non-crystalline La–Ta–Si–O–N (23.7 at.% La, 11.1 at.% Ta, 4.7 at.% Si, 36.3 at.% O and 24.2 at.% N) / ML-r2SCAN (remark: a learned potential made the glass) / estimated E$_g$ (with band tails) 2.89 eV
non-crystalline Si–Al–Y–O–N (22.1 at.% Si, 10.7 at.% Al, 5.3 at.% Y, 49.6 at.% O and 12.4 at.% N) / ML-r2SCAN (remark: a learned potential made the glass) / estimated E$_g$ (with band tails) 3.75 eV
non-crystalline Ge–Ta–O–N (25.4 at.% Ge, 7.6 at.% Ta, 61.7 at.% O and 5.4 at.% N) / ML-r2SCAN (remark: a learned potential made the glass) / estimated E$_g$ (with band tails) 3.22 eV
amorphous La57Si30Al13 oxide / ML-r2SCAN (remark: a learned potential made the glass) / estimated E$_g$ (with band tails) 4.38 eV
non-crystalline GaSiTeSe (atomic ratio Ga:Si:Te:Se = 41:18:6:35) / ML-HSE06 (remark: a learned potential made the glass) / estimated bandgap energy with band tails omitted 2.14 eV
non-crystalline Si–Mg–O–N (24.9 at.% Si, 17.3 at.% Mg, 38.7 at.% O and 19 at.% N) / ML-HSE06 (remark: a learned potential made the glass) / estimated E$_g$ (with band tails) 4.24 eV
non-crystalline Ga$_{36.4}$Al$_{3.6}$O$_{60}$ / ML-HSE06 (remark: a learned potential made the glass) / estimated E$_g$ (with band tails) 4.14 eV
non-crystalline La–Si–Ti–O–N (22 at.% La, 11.4 at.% Si, 5.9 at.% Ti, 46.7 at.% O and 14 at.% N) / ML-HSE06 (remark: a learned potential made the glass) / estimated E$_g$ (with band tails) 3.85 eV